Estimated by a model fitted to DFT

## cubic LaH2(111) on top of hexagonal NbAu2(10-10)
estimated r2SCAN+rVV10 results
ideal work of separation (W_sep): 2.3 J m-2

## Fm-3m Au(100) on P213 RhSi(110)
estimated r2SCAN+rVV10 results
ideal work of separation (W_sep): 2.6 J m-2

## cubic Ir(100) on top of tetragonal WSi2(001)
estimated r2SCAN+rVV10 results
ideal work of separation (W_sep): 5.4 J m-2

## orthorhombic KNbO3(100) on top of cubic AlP(100)
estimated r2SCAN+rVV10 results
ideal work of separation (W_sep): 1.1 J m-2